Rough figures, taken from calculations and perturbed at random

1. 4H-SiC, defect pair of a B-for-C substitution and a vanadium-for-Si substitution: approximate HSE06 (-/2-) defect level above the top of the valence band 2.96 eV
2. MgO (space group Fm-3m), Na on Mg's site next to a vacancy of Mg: approximate HSE06 binding energy (Na<sub>Mg</sub>′ + V<sub>Mg</sub><sup>•</sup> -> (Na<sub>Mg</sub>-V<sub>Mg</sub>)<sup>×</sup>, positive if bound) 1.06 eV
3. wurtzite BeO, B–F defect pair (B<sub>Be</sub>–F<sub>O</sub>): approximate HSE06 (remark: B_Be–F_O can rearrange into a lower defect) binding energy (B<sub>Be</sub>′ + F<sub>O</sub><sup>•</sup> -> (B<sub>Be</sub>-F<sub>O</sub>)<sup>×</sup>, positive if bound) 1.91 eV
4. β-Si<sub>3</sub>N<sub>4</sub>, O–Si defect pair (O<sub>N</sub>–Si<sub>N</sub>): approximate HSE06 (remark: some electrons of O_N–Si_N(-4) may be the host's own; O_N–Si_N(-4) may not be converged) (2-/4-) defect level above the top of the valence band 5.52 eV
5. cubic C (space group Fd-3m, No. 227), diffusion of C-site Sb via C vacancies, diamond-cubic, q = -1: approximate HSE06 (remark: r2SCAN's barrier changed by -0.91 eV from the smaller supercell to the larger, so it may not be converged in the cell's size) 3D migration energy barrier E<sub>m</sub> 10.3 eV
6. α-Al<sub>2</sub>O<sub>3</sub> (space group R-3c, No. 167), Si–O defect pair (Si<sub>Al</sub>–O<sub>i</sub>): approximate HSE06 binding energy (Si<sub>Al</sub><sup>•</sup> + O<sub>i</sub><sup>•</sup> -> (Si<sub>Al</sub>-O<sub>i</sub>)<sup>••</sup>, positive if bound) 0.14 eV
7. Si, Ge–Se defect pair (Ge<sub>Si</sub>–Se<sub>Si</sub>): approximate HSE06 (+/0) defect level above the top of the valence band 1.09 eV
8. Ge, lattice vacancy (V<sub>Ge</sub>): approximate HSE06 (3-/4-) defect level above the top of the valence band 0.78 eV
9. ZnSe (space group F-43m), Cd migration by the vacancy mechanism, zinc-blende, on Zn's site, paired with a vacancy of Zn, charge -2: approximate HSE06 3D migration energy barrier E<sub>m</sub> 1.33 eV
10. cubic yttrium oxide Y<sub>2</sub>O<sub>3</sub> (space group Ia-3, No. 206), migration of the P interstitial, bixbyite, q = -1: approximate r2SCAN 3D migration energy barrier E<sub>m</sub> 1.34 eV
11. m-HfO<sub>2</sub>, La–S defect pair (La<sub>Hf</sub>–S<sub>O</sub>): approximate HSE06 (remark: La_Hf–S_O(+5) may not be converged; the host may rearrange around La_Hf–S_O(+3); the host may rearrange around La_Hf–S_O(+5); a level of La_Hf–S_O may be missing) (5+/3+) defect level above the top of the valence band 1.29 eV
12. aluminum nitride AlN, S–N defect pair (S<sub>N</sub>–N<sub>i</sub>): approximate HSE06 binding energy (S<sub>N</sub><sup>•</sup> + N<sub>i</sub><sup>×</sup> -> (S<sub>N</sub>-N<sub>i</sub>)<sup>•</sup>, positive if bound) -0.26 eV